Neural-network predictions for known or invented materials (not simulated directly)

ML-r²SCAN+rVV10 run on YScS3 (space group P21/m), at 300 K finished: lattice thermal conductivity of a polycrystal with 100 nm grains = 3.1 W/(m K)
ML-r2SCAN run on RbAlS2 (space group No. 92), T = 300 K finished: lattice thermal conductivity of a polycrystal with 100 nm grains = 1.7 W/(m K)
ML-r2SCAN run on Ba3BeTa2O9 (space group No. 218), T = 300 K finished: lattice thermal conductivity of a polycrystal with 100 nm grains = 3.6 W/(m K)
ML-r2SCAN run on Ca2(CN2)Cl2 (space group No. 12), T = 300 K finished: lattice thermal conductivity of a polycrystal with 100 nm grains = 4.3 W/(m K)
ML-r2SCAN run on ScSF (space group No. 63), T = 300 K finished: lattice thermal conductivity of a polycrystal with 100 nm grains = 6 W/(m K)
ML-r²SCAN+rVV10 run on K2NaRhCl6 (space group P-3m1), at 300 K finished: lattice thermal conductivity of a polycrystal with 100 nm grains = 0.6 W/(m K)
ML-r²SCAN+U run on CaZrSi4O10 (space group P4/ncc), at 300 K finished: lattice thermal conductivity of a polycrystal with 100 nm grains = 2.0 W/(m K)
ML-r2SCAN run on CuMgAlS3 (space group Cm), at 300 K finished: lattice thermal conductivity of a polycrystal with 100 nm grains = 3.5 W/(m K)
ML-r2SCAN run on Rb2PdF6 (space group P-3m1), at 300 K finished: lattice thermal conductivity of a polycrystal with 100 nm grains = 1.0 W/(m K)
ML-r²SCAN+rVV10 run on Sc2S2O (space group No. 166), T = 300 K finished: lattice thermal conductivity of a polycrystal with 100 nm grains = 7 W/(m K)
ML-r2SCAN run on calcium dialuminate (space group No. 15), T = 300 K finished: lattice thermal conductivity of a polycrystal with 100 nm grains = 6 W/(m K)
ML-r2SCAN run on monocalcium aluminate (space group No. 227), T = 300 K finished: lattice thermal conductivity of a polycrystal with 100 nm grains = 6 W/(m K)
ML-r²SCAN+rVV10 run on lanthanum(III) telluride (space group No. 11), T = 300 K finished: lattice thermal conductivity of a polycrystal with 100 nm grains = 1.1 W/(m K)
ML-r2SCAN run on MgLa2PdO6 (space group No. 14), T = 300 K finished: lattice thermal conductivity of a polycrystal with 100 nm grains = 2.9 W/(m K)
ML-r²SCAN+U run on PdZnCoF6 (space group No. 163), T = 300 K finished: lattice thermal conductivity of a polycrystal with 100 nm grains = 3.0 W/(m K)
ML-r²SCAN+U+rVV10 run on K3NaVCl6 (space group No. 167), T = 300 K finished: lattice thermal conductivity of a polycrystal with 100 nm grains = 0.9 W/(m K)